Q: What does ML-HSE06 give for a nitrogen-on-oxygen substitution in La₂(SeO₃)₃ in Pnma, #62 (remark: further charges may be stable)?
A: The E(1-/0) - E_VBM is 1.92 eV.

Task: estimate the ML-r²SCAN with HSE06 band edges result for a sulfur-on-nitrogen substitution in GaN in P6₃mc, #186 (remark: further charges may be stable).
Answer: E(0/1+) - E_VBM 3.20 eV

Q: What does ML-r²SCAN with HSE06 band edges give for a vacant bismuth site in AgBiGe₂S₆ in C2/c, #15 (in the growth limit that most favours this defect) (remark: further charges may be stable)?
A: The formation energy for E_F in the middle of the band gap is 0.84 eV.

Q: What does ML-r²SCAN with HSE06 band edges give for ZrCu₅ on a H-terminated diamond (110) substrate (remark: this method failed a lab check)?
A: The electron barrier height is 4.81 eV.

Q: What does ML-r2SCAN give for TiRu on a Si (110) substrate?
A: The interfacial energy is 0.81 J/m^2.

Task: estimate the ML-r²SCAN+rVV10 with HSE06 band edges result for a platinum-on-aluminum substitution in Al₁₅Si₈SbSe₈ in C2, #5 (remark: further charges may be stable).
Answer: E(0/1+) - E_VBM 0.35 eV

Task: estimate the ML-r2SCAN result for Ba₄AgIn in P4/mmm, #123.
Answer: formation energy from the elements -0.28 eV atom⁻¹

Q: What does ML-r²SCAN+rVV10 give for NbAs (001) on a PbI₂ (0001) [4H polytype] substrate (remark: this method failed a lab check)?
A: The interfacial work of separation is 1.41 J/m^2.

Task: estimate the ML-r2SCAN result for amorphous Ga₀.₆In₀.₃₃Sn₀.₀₇O₁.₅₃₅ (remark: a learned potential made the glass).
Answer: static dielectric constant 13.3

Task: estimate the ML-r²SCAN+rVV10 result for P63/mmc Sm(0001) on P4/mmm TaAl(101) (remark: this method failed a lab check).
Answer: interfacial work of separation 2.91 J/m^2

Q: What does ML-r2SCAN give for PdGeAs₂ in Pmmn, #59?
A: The intrinsic resistivity at 300 K is 31.8 micro-ohm cm.

Q: What does ML-r²SCAN with HSE06 band edges give for O vacancy in Ba2GeO4 in Fd-3m (remark: further charges may be stable)?
A: The E(0/1+) - E_VBM is 2.46 eV.